Within ML-r²SCAN+U+rVV10, Tl2SrMnBr6 (R-3) is found to have a hole effective mass mh* of 2.8 m₀.
Ba4La6O13 (Iba2) was studied in ML-r²SCAN, where its hole effective mass mh* equals 1.9 m₀.
C24H32Br6N4Pb (P-1) was studied in ML-r²SCAN+rVV10, where its hole effective mass mh* equals 3.1 m₀.
Within ML-r²SCAN, SrLaMn3InGa6S16 (P-1) is found to have a hole effective mass mh* of 7 m₀.
KCa2RuO5 (Immm) was studied in ML-r²SCAN, where its hole effective mass mh* equals 6 m₀.
Within ML-r²SCAN+rVV10, C18H20O (P-1) is found to have a hole effective mass mh* of 9 m₀.
Within ML-r²SCAN+rVV10, KCdCl3 (potassium cadmium trichloride) (P42/mmc) is found to have a hole effective mass mh* of 1.4 m₀.
La3Y2Sc11N16 (P4/nbm) was studied in ML-r²SCAN, where its hole effective mass mh* equals 0.6 m₀.
ordered K0.75Li0.25Br (R-3c) was studied in ML-r²SCAN+rVV10, where its hole effective mass mh* equals 4 m₀.
BiGeSbO6 (Cmcm) was studied in ML-r²SCAN, where its hole effective mass mh* equals 1.0 m₀.
Ca2TiSe4 (Pnma) was studied in ML-r²SCAN, where its hole effective mass mh* equals 1.7 m₀.
Within ML-r²SCAN+U, CeMnTeO6 (P42nm) is found to have a hole effective mass mh* of 6 m₀.
Within ML-r²SCAN+rVV10, CoGaHfS5 (I4/mcm) is found to have a hole effective mass mh* of 1.2 m₀.
Cs6OTe2 (P-3m1) was studied in ML-r²SCAN+rVV10, where its hole effective mass mh* equals 4 m₀.
Within ML-r²SCAN, Ca7Hf(BO3)6 (R-3) is found to have a hole effective mass mh* of 8 m₀.
Ca6As2PCl3 (P4/nnc) was studied in ML-r²SCAN+rVV10, where its hole effective mass mh* equals 0.9 m₀.
Within ML-r²SCAN+U+rVV10, RbLi2Ti5I12Br3 (P3) is found to have a hole effective mass mh* of 7 m₀.
Within ML-r²SCAN+U, Y18MnMo5O36 (P-1) is found to have a hole effective mass mh* of 14 m₀.
Within ML-r²SCAN+rVV10, Cs2USe4 (I4/mmm) is found to have a hole effective mass mh* of 0.9 m₀.
Within ML-r²SCAN, Ba7Pb(BO3)6 (R-3) is found to have a hole effective mass mh* of 13 m₀.
Within ML-r²SCAN, CsRbNpO4 (I4mm) is found to have a hole effective mass mh* of 21 m₀.
Within ML-r²SCAN+rVV10, Cs2ZnIn2Sn2Cl14 (P312) is found to have a hole effective mass mh* of 9 m₀.
Within ML-r²SCAN, Ca5Al2Si2N8 (P-1) is found to have a hole effective mass mh* of 2.0 m₀.
Cu2Zn(BO3)2 (C2/m) was studied in ML-r²SCAN, where its hole effective mass mh* equals 3.2 m₀.
CsCdInAs2 (C2/m) was studied in ML-r²SCAN+rVV10, where its hole effective mass mh* equals 0.6 m₀.
Na2HfF6 (P-3m1) was studied in ML-r²SCAN, where its hole effective mass mh* equals 6 m₀.
Within ML-r²SCAN, Cs2Li4BiSb (Pmm2) is found to have a hole effective mass mh* of 0.5 m₀.
Sc3BSe6 (C2/m) was studied in ML-r²SCAN+rVV10, where its hole effective mass mh* equals 0.6 m₀.
Within ML-r²SCAN+rVV10, ZnSb4(NH3)6Sn7 (P-1) is found to have a hole effective mass mh* of 0.9 m₀.
Within ML-r²SCAN, Ba3Al6Ge2O16 (P1) is found to have a hole effective mass mh* of 10 m₀.
Within ML-r²SCAN, LuFe3O6 (C222) is found to have a hole effective mass mh* of 2.6 m₀.
Cs3K3NbCoCl14 (P-1) was studied in ML-r²SCAN+U+rVV10, where its hole effective mass mh* equals 9 m₀.